Estimated by a model fitted to DFT

MoP(10-11) covered by Nd(0001) was studied in surrogate r2SCAN+rVV10, where its ideal work of separation (W<sub>sep</sub>) equals 3.26 J m-2.